Predictions of a model fitted to DFT for real and hypothetical materials (not first-principles results).

Ru3Au5 (No. 65), (010) surface / an ML model of the study of adsorption in HSE06 (starting from r2SCAN's structures) / ΔE_O* (HSE06) 2.82 eV
GdCu (Cmcm), (010) surface / ML-RPBE / DFT (RPBE) adsorption energy for N* -1.45 eV